Estimates for ideal, clean interfaces

ML-estimated r²SCAN+rVV10 gives Fd-3m Fe3O4(111) on I4/mmm Ba2ZrO4(001) (remark: this method failed a lab check: work of separation) a work per unit area to separate the interface into two free surfaces of 1.27 J m-2. ML-estimated r²SCAN+rVV10 predicts that a TiSi₂(001) (Fddd)/tetragonal Na₂HgO₂(110) stack (remark: this method failed a lab check: work of separation) has a work per unit area to separate the interface into two free surfaces of 1.91 J m-2. ML-estimated r²SCAN+rVV10 gives P42/mnm MoO2(100) on Pnma NiGe(101) a work per unit area to separate the interface into two free surfaces of 1.09 J m-2. ML-estimated r²SCAN+rVV10 gives an orthorhombic PtGe₂(010)/orthorhombic FeP₂(101) stack (remark: this method failed a lab check: work of separation) a work per unit area to separate the interface into two free surfaces of 2.27 J m-2. ML-estimated r²SCAN+rVV10 gives a hexagonal Ru(0001)/rock-salt NdS(100) stack a work per unit area to separate the interface into two free surfaces of 2.46 J m-2. ML-estimated r²SCAN+rVV10 gives a hexagonal Ru(101̄0)/L12 CuAu₃(100) stack a work per unit area to separate the interface into two free surfaces of 3.93 J m-2. ML-estimated r²SCAN+rVV10 gives a tetragonal MoO₂(101)/hexagonal MnTe(101̄2) stack (remark: this method failed a lab check: work of separation) a work per unit area to separate the interface into two free surfaces of 1.26 J m-2. ML-estimated r²SCAN+rVV10 gives a CsCl-type HoHg(110)/hexagonal Tc(101̄0) stack a work per unit area to separate the interface into two free surfaces of 3.35 J m-2.